an ML model of a dielectric-dependent hybrid with spin–orbit coupling gives β-In0.25Ga1.75O3/β-Al0.75Ga1.25O3, (010) orientation, at the in-plane lattice constant of β-Al1.25In0.5Ga0.25O3 (remark: this method failed a lab check) a CBO (β-Al0.75Ga1.25O3 − β-In0.25Ga1.75O3) of 0.98 eV.
ML-r²SCAN gives LiBi3S4Cl2 [#38] a r2SCAN electronic dielectric constant of 8.00.
ML-r2SCAN+rVV10 with HSE06 band edges predicts that a P4_2/mnm Ti2N (110) contact to Cmce KO (110) (remark: this method failed a lab check) has an n-SBH of 1.59 eV.
ML-r²SCAN gives intermetallic Sr4PdCd3 [#123] a resistivity ρ at 300 K of 24.6 μΩ·cm.
ML-r2SCAN with HSE06 band edges predicts that a Se-site vacancy in Na2MgGeSe3S [#8] (remark: further charges may be stable) has an acceptor level (0/−1) above Ev of 2.37 eV.
ML-r²SCAN predicts that a (10-1)-oriented surface of palladium magnesium telluride Pd8Mg2Te [#12] has a vacuum work function of 4.49 eV.
ML-HSE06 on a learned potential's paths gives V_{O} migration in Sr2GaSbO6 [#12] (ion charge: -2, path: the easiest) a migration energy ΔEm of 0.67 eV.
ML-r2SCAN+rVV10 predicts that glassy Te57Se27Ge10Si6 (remark: a learned potential made the glass) has a Young's modulus of 16.9 GPa.
ML-DD-RSH-CAM gives a Br-site vacancy in Cs2PaI2Br4 [#12] (remark: further charges may be stable) an acceptor level (0/−1) above Ev of 4.07 eV.
ML-r²SCAN predicts that the (001) surface of FeNb [I41/amd] has a vacuum work function of 4.08 eV.
ML-r²SCAN gives the barium neptunium oxide Ba3NpO7 [#127] a modulus of rigidity of 32.2 GPa.
ML-r²SCAN predicts that Ba2Y3S6 [C2/m] has a predicted bandgap energy of 0.00 eV.
ML-r²SCAN gives the strontium thulium copper oxide SrTm2CuO5 [#62] an electron effective mass of 13.8 m0.
ML-DD-RSH-CAM predicts that N on Te's site in Cd2ZnTe2Se [Cmc21] (remark: further charges may be stable) has an acceptor level (0/−1) above Ev of 0.09 eV.
ML-r2SCAN+rVV10 gives glassy S33Te29Sb26Se12 (remark: a learned potential made the glass) a gravimetric density of 4.82 g cm⁻³.
ML-r²SCAN predicts that LiCa2Os4Si2 [Cmmm] has a heat of formation of -0.27 eV atom⁻¹.
ML-r²SCAN predicts that the (110) surface of Fe2Ti3 [I4/mmm] has a vacuum work function of 4.30 eV.
ML-r2SCAN+rVV10 with HSE06 band edges gives an Im-3m Na (110) contact to P6_3mc GaN (0001)A (remark: this method failed a lab check) an n-SBH of 0.92 eV.
ML-r2SCAN+rVV10 predicts that a Pnma IrGe (011)/Im-3m Mo (110) stack (remark: this method failed a lab check) has a W_sep of 3.85 J m-2.
ML-r²SCAN gives a neutral O-site vacancy in Hf3GeO8 [#215] (O-rich) a formation energy E_f of 4.63 eV.
ML-GW (G0W0 from r2SCAN) gives the samarium sulfide Sm10S19 [#86] (remark: 4f levels left out) a predicted bandgap energy of 1.42 eV.
ML-r²SCAN gives intermetallic Be14Ni8Pt3 [#173] a Drude plasma frequency of 3.54 eV.
ML-r²SCAN gives intermetallic Sc6Ir5Pt [#65] a modulus of rigidity of 65 GPa.
ML-r2SCAN+U predicts that CaAs2O6 [C2] (at 300 K) has a κL (isotopically pure) of 2.79 W m⁻¹ K⁻¹.
ML-r2SCAN+rVV10 with HSE06 band edges gives a Fm-3m Au (111) contact to R-3m CsICl2 (01-12) (remark: this method failed a lab check) an n-SBH of 1.36 eV.
ML-r2SCAN+rVV10 gives amorphous Al85Na15 oxide (remark: a learned potential made the glass) an energy of formation ΔEf of -3.12 eV atom⁻¹.
ML-r2SCAN+rVV10 gives glassy ZrO2-Bi2O3-TiO2 (17.3 mol% TiO2 and 15.6 mol% Bi2O3, balance ZrO2) (remark: a learned potential made the glass) a gravimetric density of 6.26 g cm⁻³.
ML-r2SCAN+rVV10 with HSE06 band edges predicts that monolayer GeS on Y(0001) (remark: this method failed a lab check) has an n-SBH of 1.15 eV.
ML-HSE predicts that Cr on the Sb site in chalcopyrite MgGeSb2 (remark: further charges may be stable) has an acceptor level (0/−1) above Ev of 0.38 eV.
ML-r2SCAN+U gives Li4Ni3Si3Sb2O16 [#5] a bulk modulus B of 120 GPa.
ML-HSE gives GdTiNbO6 [P312] (remark: without LO-TO splitting) a highest-frequency Γ mode without LO–TO splitting of 764 cm-1.
ML-r2SCAN+rVV10 gives glassy Ti0.56Al0.44O1.5N0.19 (remark: a learned potential made the glass) a Young's modulus of 150 GPa.